Estimated by a model fitted to DFT

According to ML-predicted HSE06, a Cl substitutional on Si neighboring a Mg substitutional on C (Cl_Si–Mg_C) in 4H-SiC (remark: shallow levels aren't counted) has a (-1/-2) defect level above the top of the valence band of 3.04 eV. According to ML-predicted HSE06, substitutional S neighboring Cr at an interstitial site (S_Si–Cr_i) in Si-I (remark: shallow levels aren't counted) has a (+2/+1) defect level above the top of the valence band of 0.1 eV. At the ML-predicted HSE06 level, As on N's site next to Y on Al's site in wurtzite AlN (P63mc) (remark: shallow levels aren't counted) shows a (+4/+3) defect level above the top of the valence band of 0.26 eV. At the ML-predicted HSE06 level, a F substitutional on O neighboring a Lu substitutional on Zr (F_O–Lu_Zr) in monoclinic ZrO2 (P2_1/c) (remark: shallow levels aren't counted) shows a (+1/0) defect level above the top of the valence band of 0.27 eV. At the ML-estimated HSE06 level, a Br substitutional on O neighboring Mn at an interstitial site (Br_O–Mn_i) in anatase TiO2 (remark: shallow levels aren't counted) shows a (+2/+1) defect level above the top of the valence band of 3.16 eV. At the estimated HSE06 level, interstitial Cu next to interstitial Na in alpha-quartz SiO2 (P3221) (remark: shallow levels aren't counted) shows a (+3/+2) defect level above the top of the valence band of 0.91 eV. At the ML-estimated HSE06 level, a Mg substitutional on Hf neighboring a Si substitutional on Zr (Mg_Hf–Si_Zr) in ordered Hf0.5Zr0.5O2 (Pc) (ordered mixed crystal) (remark: shallow levels aren't counted) shows a (+1/0) defect level above the top of the valence band of 0.89 eV. According to ML-HSE06, an O vacancy neighboring Cu at an interstitial site (V_O–Cu_i) in monoclinic HfO2 (remark: shallow levels aren't counted) has a (0/-1) defect level above the top of the valence band of 4.93 eV. According to estimated HSE06, a Lu substitutional on Ga neighboring vanadium at an interstitial site in cubic GaP (remark: shallow levels aren't counted) has a (+2/+1) defect level above the top of the valence band of 0.65 eV. At the surrogate HSE06 level, a Ga substitutional on In neighboring a P vacancy (Ga_In–V_P) in zinc blende InP (remark: shallow levels aren't counted) shows a (+3/+1) defect level above the top of the valence band of 0.25 eV. At the ML-estimated HSE06 level, a Sc substitutional on Zn neighboring a Sn substitutional on Zn (Sc_Zn–Sn_Zn) in zinc blende ZnS (F-43m) (remark: shallow levels aren't counted) shows a (+3/+1) defect level above the top of the valence band of 1.46 eV. At the ML-HSE06 level, La on In's site next to Se on O's site in InGaZnO4 (P2/m) (an ordered alloy) (remark: shallow levels aren't counted) shows a (+4/+2) defect level above the top of the valence band of 0.29 eV. At the ML-HSE06 level, a Ga substitutional on W neighboring a Sc substitutional on W (Ga_W–Sc_W) in 2H-WSe2 (remark: shallow levels aren't counted) shows a (-2/-3) defect level above the top of the valence band of 1.19 eV. At the estimated HSE06 level, Ga on O's site next to N on O's site in hexagonal La2O3 (P-3m1) (remark: shallow levels aren't counted) shows a (+4/+2) defect level above the top of the valence band of 2.27 eV. At the ML-HSE06 level, an O-on-N antisite defect neighboring a Zr substitutional on Si (O_N–Zr_Si) in sinoite (Si2N2O) (remark: shallow levels aren't counted) shows a (+1/-1) defect level above the top of the valence band of 4.18 eV. At the ML-estimated HSE06 level, a N substitutional on O neighboring a Sc substitutional on In (N_O–Sc_In) in bixbyite In2O3 (remark: shallow levels aren't counted) shows a (+4/+3) defect level above the top of the valence band of 0.83 eV. According to surrogate HSE06, Na on Zn's site next to P on O's site in wurtzite ZnO (P63mc) (remark: shallow levels aren't counted) has a (+4/+2) defect level above the top of the valence band of 0.95 eV. According to ML-HSE06, a Sc substitutional on B neighboring a Zr substitutional on B (Sc_B–Zr_B) in c-BN (remark: shallow levels aren't counted) has a (0/-1) defect level above the top of the valence band of 4.97 eV. At the ML-HSE06 level, a S substitutional on Si neighboring Cr at an interstitial site (S_Si–Cr_i) in zinc blende Si0.5Ge0.5 (F-43m) (ordered mixed crystal) (remark: shallow levels aren't counted) shows a (+1/0) defect level above the top of the valence band of 0.74 eV. At the estimated HSE06 level, a Li substitutional on Si neighboring a Si-on-O antisite defect (Li_Si–Si_O) in ZrSiO4 (I4_1/amd) (remark: shallow levels aren't counted) shows a (+1/0) defect level above the top of the valence band of 3.62 eV. At the ML-predicted HSE06 level, Ge on Ce's site next to a vacancy of O in ceria (CeO2) (Fm-3m) (remark: shallow levels aren't counted) shows a (0/-1) defect level above the top of the valence band of 3.17 eV. At the ML-estimated HSE06 level, a N substitutional on O neighboring a Re substitutional on Al (N_O–Re_Al) in α-Al2O3 (remark: shallow levels aren't counted) shows a (-2/-3) defect level above the top of the valence band of 7.95 eV. At the estimated HSE06 level, Al on Sn's site next to C on O's site in rutile SnO2 (P42/mnm) (remark: shallow levels aren't counted) shows a (+3/+1) defect level above the top of the valence band of 2.03 eV. At the ML-HSE06 level, a C substitutional on As neighboring Ni at an interstitial site (C_As–Ni_i) in zinc blende GaAs (F-43m) (remark: shallow levels aren't counted) shows a (+1/0) defect level above the top of the valence band of 0.3 eV.